Predictions of a model fitted to DFT for possibly hypothetical materials (not first-principles results)

HfRh on InGaAs2(001) was studied in ML-r²SCAN, where its interface energy E_int equals 0.4 J/m2. a V₃Pt/6H-SiC(0001) Schottky junction was studied in ML-r²SCAN, where its interface energy E_int equals 1.8 J/m2. Within ML-r²SCAN, a La₃Sn₇/InGaP₂(110) Schottky junction is found to have an interface energy E_int of 0.1 J/m2. a VNi₃/CdS(000-1) Schottky junction was studied in ML-r²SCAN, where its interface energy E_int equals 0.7 J/m2. a Zr₃In/O-terminated diamond(110) Schottky junction was studied in ML-r²SCAN, where its interface energy E_int equals -4.7 J/m2. Within ML-r²SCAN, an ErPt₂/SiGe(110) Schottky junction is found to have an interface energy E_int of 0.2 J/m2. Within ML-r²SCAN, Y5Si3 on BP(001) is found to have an interface energy E_int of 0.2 J/m2. Within ML-r²SCAN, a Mg₂La/α-Ga₂O₃(0001) Schottky junction is found to have an interface energy E_int of -6.0 J/m2. Within ML-r²SCAN, NbPtSi on Si(110), with segregated La is found to have an interface energy E_int of 0.5 J/m2. Within ML-r²SCAN, an OsB₂/Si(111) Schottky junction is found to have an interface energy E_int of 1.2 J/m2. Within ML-r²SCAN, CuAl on InGaP2(001) is found to have an interface energy E_int of 0.8 J/m2. a ZrGe₂/Ge(110) Schottky junction was studied in ML-r²SCAN, where its interface energy E_int equals 1.0 J/m2. Within ML-r²SCAN, a Rh₂Sb/4H-SiC(000-1) Schottky junction is found to have an interface energy E_int of 0.7 J/m2. Within ML-r²SCAN, a MgAu/α-Ga₂O₃(11-20) Schottky junction is found to have an interface energy E_int of -2.4 J/m2. an Yb/AlGaAs₂(110) Schottky junction was studied in ML-r²SCAN, where its interface energy E_int equals -2.2 J/m2. Within ML-r²SCAN, LaC2 on InGaP2(110) is found to have an interface energy E_int of -0.5 J/m2. Within ML-r²SCAN, ZrB2 on diamond(001) is found to have an interface energy E_int of 4.6 J/m2. Within ML-r²SCAN, TiB2 on ZnSe(110) is found to have an interface energy E_int of 1.9 J/m2. Within ML-r²SCAN, an Ag/AlP(110) Schottky junction is found to have an interface energy E_int of 1.1 J/m2. Within ML-r²SCAN, a La₄Rh₃/c-BN(001) Schottky junction is found to have an interface energy E_int of 3.0 J/m2. Within ML-r²SCAN, a W₅Si₃/BeTe(110) Schottky junction is found to have an interface energy E_int of 1.8 J/m2. HfNi2Ga on BeTe(001) was studied in ML-r²SCAN, where its interface energy E_int equals 0.6 J/m2. Within ML-r²SCAN, In on GaAs(001) is found to have an interface energy E_int of 0.3 J/m2. Within ML-r²SCAN, Ru2P on SiGe(110) is found to have an interface energy E_int of 0.3 J/m2.